Machine-learning estimates for possibly hypothetical materials:

With ML-r²SCAN+rVV10 with HSE06 band edges, we obtain for monolayer MoSSe (Se side down) on TaC(100) (remark: this method failed a lab check) a Schottky barrier Φn of 0.4 eV.